Machine-learning estimates, not calculations

[estimated r2SCAN+rVV10] film of tetragonal Zr2Si(211) on cubic RuAl(110): interfacial work of separation = 4.09 J m-2
[estimated r2SCAN+rVV10] P213 RhSi(111) on F-43m ZnS(111)A (remark: this method failed a lab check: work of separation): interfacial work of separation = 1.72 J m-2
[estimated r2SCAN+rVV10] film of L21 Co2MnSn(100) on face-centered cubic Au(100): interfacial work of separation = 3.62 J m-2
[estimated r2SCAN+rVV10] film of trigonal SrMg2As2(10-11) on tetragonal GeO2(100): interfacial work of separation = 0.73 J m-2
[estimated r2SCAN+rVV10] film of NaCl-type ThSe(100) on orthorhombic Sr2Ge(001) (remark: this method failed a lab check: work of separation): interfacial work of separation = 0.76 J m-2
[estimated r2SCAN+rVV10] film of rhombohedral AlF3(10-14) on cubic Ca3BiN(110): interfacial work of separation = 0.96 J m-2
[estimated r2SCAN+rVV10] film of cubic YPt3(100) on tetragonal SrGa4(112): interfacial work of separation = 3.5 J m-2
[estimated r2SCAN+rVV10] film of orthorhombic YGe(001) on cubic HfRu(110): interfacial work of separation = 2.63 J m-2
[estimated r2SCAN+rVV10] film of face-centered cubic Au(100) on rhombohedral NaHF2(01-12) (remark: this method failed a lab check: work of separation): interfacial work of separation = 0.33 J m-2
[estimated r2SCAN+rVV10] film of orthorhombic PdSi(101) on stannite-type Cu2CdGeTe4(001) (remark: this method failed a lab check: work of separation): interfacial work of separation = 1.11 J m-2
[estimated r2SCAN+rVV10] film of cubic Laves phase LuIr2(100) on cubic LaPb3(100): interfacial work of separation = 2.52 J m-2
[estimated r2SCAN+rVV10] Fm-3m ZrO2(110) on Ia-3 Tm2O3(110): interfacial work of separation = 2.92 J m-2
[estimated r2SCAN+rVV10] Pm-3m FeCo(110) on I-42d CuInS2(101) (remark: this method failed a lab check: work of separation): interfacial work of separation = 2.12 J m-2
[estimated r2SCAN+rVV10] film of face-centered cubic Pd(110) on body-centered cubic Na(110): interfacial work of separation = 1.91 J m-2
[estimated r2SCAN+rVV10] Cmcm Sr3Sn2O7(100) on R-3m NiCl2(0001): interfacial work of separation = 0.34 J m-2
[estimated r2SCAN+rVV10] film of orthorhombic CdP2(010) on tetragonal AgYTe2(001): interfacial work of separation = 0.56 J m-2
[estimated r2SCAN+rVV10] film of A15 Cr3Si(100) on hexagonal Pt2Ge(10-10): interfacial work of separation = 4.26 J m-2
[estimated r2SCAN+rVV10] film of cubic antiperovskite Na3OCl(100) on chalcopyrite-type CuPN2(101): interfacial work of separation = 1.85 J m-2
[estimated r2SCAN+rVV10] film of trigonal Ti3O(0001) on cubic LuMg(111): interfacial work of separation = 3.23 J m-2
[estimated r2SCAN+rVV10] P63/mmc NbSe2(0001) on P63/mmc Ti3SiC2(10-12): interfacial work of separation = 1.23 J m-2
[estimated r2SCAN+rVV10] film of orthorhombic IrSi(101) on CsCl-type YbPd(111): interfacial work of separation = 3.19 J m-2
[estimated r2SCAN+rVV10] film of orthorhombic V2C(010) on α-Co2Si(101): interfacial work of separation = 5.06 J m-2
[estimated r2SCAN+rVV10] 6H SiC(0001)B on P-3m1 MgCl2(0001): interfacial work of separation = 0.25 J m-2
[estimated r2SCAN+rVV10] film of NaCl-type HoN(100) on hexagonal CdSe(11-20): interfacial work of separation = 0.55 J m-2